Estimated by a model fitted to DFT

Compound, Theory, Interface separation energy [J m-2]
sodium sulfide (110) deposited on KErTe₂ (101̄4), ML-r²SCAN+rVV10, 0.61